Machine-learning estimates, not calculations

crystal  symmetry  case  method  result
α-quartz silica  -  C_{O}–Zn_{Si} center  ML-estimated hybrid DFT (HSE06)  pairing energy for Fermi level at the valence band maximum (positive means attraction) 6.93 eV
HfO2  Pca21  N on O's site next to N on O's site  ML-hybrid DFT (HSE06)  pairing energy for (N_{O}-N_{O}) (q = +1) from N_{O} (q = 0) + N_{O} (q = +1) (positive means attraction) 2.31 eV